Machine-learning estimates for real and hypothetical materials (not first-principles results).

ML-r2SCAN gives PtRh2Sn2 [P2_13] an interband ε2 (0.5 eV) of 60.
ML-r2SCAN gives AlHfIrRh [F-43m] an interband ε2 (0.5 eV) of 29.
ML-r2SCAN predicts that AgCaPtSr [Amm2] has an interband ε2 (0.5 eV) of 18.
ML-r2SCAN gives AgNi4Pd3Th2 [P-4m2] an interband ε2 (0.5 eV) of 63.
ML-r2SCAN predicts that Y3IrGa3Sn2 [P-62m] has an interband ε2 (0.5 eV) of 9.
ML-r2SCAN predicts that Co9InLa2 [P-1] has an interband ε2 (0.5 eV) of 87.
ML-r2SCAN gives GaRhRuY [I-4m2] an interband ε2 (0.5 eV) of 39.
ML-r2SCAN predicts that CuMgP [I4/mmm] has an interband ε2 (0.5 eV) of 1.0.